Surrogate-model predictions

According to estimated r²SCAN, Sb migration by the vacancy mechanism in Al2O3 (space group R-3c) (corundum, on Al's site, paired with a vacancy of Al, charge -1) has a migration barrier of 2.59 eV.